KNbO3/AgTaO3 heterojunction grown on Sr0.5Pb0.5TiO3(001) / an ML model of a dielectric-dependent hybrid+SOC (remark: this method failed a lab check) / hole barrier from the first layer into the second -0.55 eV
β-Al1.25Ga0.75O3/β-Ga2O3 heterojunction grown on β-Al0.25Ga1.75O3(010) / an ML model of a dielectric-dependent hybrid+SOC (remark: this method failed a lab check) / hole barrier from the first layer into the second -0.06 eV
β-AlIn0.25Ga0.75O3/β-Ga2O3 on β-Al1.5In0.5O3(001) / an ML model of a dielectric-dependent hybrid+SOC (remark: this method failed a lab check) / hole barrier from the first layer into the second -0.14 eV
PbTiO3/PbHfO3 heterojunction grown on SrTiO3(001) / an ML model of a dielectric-dependent hybrid+SOC (remark: this method failed a lab check) / hole barrier from the first layer into the second 0.27 eV
LaGa0.75Sc0.25O3/La0.5Y0.5ScO3 heterojunction grown on SrSnO3(001) / an ML model of a dielectric-dependent hybrid+SOC (remark: this method failed a lab check) / hole barrier from the first layer into the second 0.03 eV
β-Al1.25Ga0.75O3/β-Ga2O3 on β-Al0.5Ga1.5O3(−201) / an ML model of a dielectric-dependent hybrid+SOC (remark: this method failed a lab check) / hole barrier from the first layer into the second -0.29 eV
β-AlIn0.25Ga0.75O3/β-AlGaO3 on β-Al1.5Ga0.5O3(001) / an ML model of a dielectric-dependent hybrid+SOC (remark: this method failed a lab check) / hole barrier from the first layer into the second 0.06 eV
PbSnO3/PbZr0.5Ti0.5O3 on KTaO3(001) / an ML model of a dielectric-dependent hybrid+SOC (remark: this method failed a lab check) / hole barrier from the first layer into the second -0.45 eV
KTa0.25Sb0.75O3/BaSn0.25Ti0.75O3 heterojunction grown on YInO3(001) / an ML model of a dielectric-dependent hybrid+SOC (remark: this method failed a lab check) / hole barrier from the first layer into the second -0.45 eV
Sr0.5Pb0.5Sn0.75Ti0.25O3/LaGaO3 heterojunction grown on PbZrO3(001) / an ML model of a dielectric-dependent hybrid+SOC (remark: this method failed a lab check) / hole barrier from the first layer into the second 0.50 eV
KTa0.5Sb0.5O3/KTaO3 on LaScO3(001) / an ML model of a dielectric-dependent hybrid+SOC (remark: this method failed a lab check) / hole barrier from the first layer into the second -0.28 eV
Y0.5Bi0.5ScO3/KTa0.25Nb0.75O3 on KNbO3(001) / an ML model of a dielectric-dependent hybrid+SOC (remark: this method failed a lab check) / hole barrier from the first layer into the second 0.79 eV
β-In0.5Ga1.5O3/β-AlIn0.5Ga0.5O3 heterojunction grown on β-Al0.25In0.25Ga1.5O3(010) / an ML model of a dielectric-dependent hybrid+SOC (remark: this method failed a lab check) / hole barrier from the first layer into the second 0.09 eV
SrSn0.75Ge0.25O3/KTa0.5Nb0.5O3 heterojunction grown on SrTiO3(001) / an ML model of a dielectric-dependent hybrid+SOC (remark: this method failed a lab check) / hole barrier from the first layer into the second -0.28 eV
NaTaO3/SrZr0.5Hf0.5O3 heterojunction grown on SrTiO3(001) / an ML model of a dielectric-dependent hybrid+SOC (remark: this method failed a lab check) / hole barrier from the first layer into the second 0.11 eV
NaTaO3/KNbO3 heterojunction grown on YLuO3(001) / an ML model of a dielectric-dependent hybrid+SOC (remark: this method failed a lab check) / hole barrier from the first layer into the second -0.20 eV